# Estimates from a network trained on simulations for known or invented materials (not first-principles results)

| Formula | Method | Remark | Result |
|---|---|---|---|
| InGaP2(112) [zincblende (110)]/TiO2(112) [I41/amd] heterointerface | ML-r²SCAN+rVV10 with HSE06 band edges | - | VBO (InGaP2 − TiO2) 2.85 eV |
| Tm2O2S(0001)/Bi2O2Se(103) heterointerface | ML-r²SCAN+rVV10 with HSE06 band edges | 4f levels left out | VBO (Tm2O2S − Bi2O2Se) -0.58 eV |